Surrogate-model predictions

Q: What does estimated HSE06 give for the 1NN complex of Se occupying one O site with the F interstitial in baddeleyite-type HfO2?
A: The charge-conserving binding energy for Se_O(+2) + F_i(-1) → Se_O–F_i(+1) is 1.8 eV.

Q: What does ML-HSE06 give for a vacancy on the Si sublattice paired with the P-on-Si substitution at nearest-neighbour distance in 4H-SiC (space group P63mc)?
A: The stabilization energy of the pair in P_Si(+1) + v_Si(-4) → P_Si–v_Si(-3) is 1.92 eV.